Q: What does ML-r²SCAN give for tetragonal ZrTi2B in P4/mmm, No. 123?
A: The Drude plasma frequency is 3.48 eV.

Task: estimate the ML-r2SCAN+D3 result for amorphous Si15Ge8S43Se34 (remark: a learned potential made the glass).
Answer: energy of formation per atom -0.29 eV atom⁻¹

Q: What does ML-HSE06 + SOC give for the Si1−xGex (x = 0.65625)/Si1−xGex (x = 0.5) interface on Si0.1875Ge0.8125(001) (remark: this method failed a lab check)?
A: The barrier height for holes going from Si0.34375Ge0.65625 to Si0.5Ge0.5 is 0.09 eV.

Q: What does ML-r²SCAN give for Ni0.62Ti0.17Ge0.11Nb0.1 glass (remark: a learned potential made the glass)?
A: The dens. is 8.03 g/cc.